Calculated results with some random noise added

At the approximate hybrid DFT (HSE06) level, Si_Hf-C_O in orthorhombic hafnium oxide [Pca2_1, orthorhombic] shows a (+2/+1) thermodynamic transition level above the valence band edge of 2.75 eV.
According to approximate hybrid DFT (HSE06), O_i-Ti_Si in 4H-silicon carbide has a (+1/0) thermodynamic transition level above the valence band edge of 0.16 eV.
According to approximate hybrid DFT (HSE06), Ga on Si's site next to Se on Si's site in diamond cubic Si [Fd-3m] (remark: at or just beyond a band edge in HSE06) has a (0/−1) thermodynamic transition level above the valence band edge of 1.32 eV.
According to approximate hybrid DFT (HSE06), V_O-F_O in m-zirconia has a (+3/+2) thermodynamic transition level above the valence band edge of 3.87 eV.